Formula & Symmetry & Case & Functional & Remark & (0/1-) level's depth below the conduction band minimum [eV] \\
\hline
ZnSe & F$\bar{4}$3m, No. 216 & Se-on-Zn antisite defect & ML-HSE06 & further charges may be stable & 0.57 \\